formula	space group	functional	bulk over shear modulus
La12Pd5In	Immm	ML-r²SCAN	2.96